Estimates, from a fitted model

# ML-estimated atomic volume [Å³ per atom]; ML-estimated Young's modulus [GPa]; ML-estimated bulk modulus [GPa]
Cr2Si, 12.0 302 170
Rb2.96Cs0.04Cd2Cl7, 29 26.9 23
K3LiP1.6Sb0.4O7, 14.4 57 40
Sn8Te9, 32 58 37
HgBH3C5S2Cl2, 15.9 14.3 12
TaPb3S6N7O7, 17.1 34.5 27
PrP2Sb4, 27 61 50
H16PdC6N4Cl4O2, 10.9 17.6 13
P21 NaTiAgPb2Se2O7, 15.4 73 56
ZnP2O4, 13.3 58 39
Al0.51In0.49P, 23 103 79
SrVCO4, 12.3 106 80
AsSe24I3, 30 20.2 15
Sr0.2Ca0.8Ga4, 20 70 57
P21/c I5BrO5, 25 23.2 17
Li2Ni5BiH15, 7.6 82 69
H8Ru6N2O, 8.0 153 140
Sr5Sb2O9F2, 14.8 128 100
NaSbPF11, 14.4 23.5 15
ZnAg2GeSe4, 24 46.8 51
AlInCl6, 26 19.2 13
R-3m Cs2ZnSe2O6, 18.5 42.9 32
KAg4AsSe4, 25 27.5 30
P-1 FeMo3SeO3, 13.7 123 120
Tl4Bi2O5, 21 32.1 24
ZnAgPSe4, 24 49.1 39
SmCo1.94Ni0.06Ge2, 16.3 172 110
Li16Ta2ON8, 9.6 142 79
LiSbGeO5, 11.7 143 100
Cd3Te, 26 37.0 43
Cs2CrC2As5O4, 24 26.9 20
Sr2Si3Ru, 23 102 67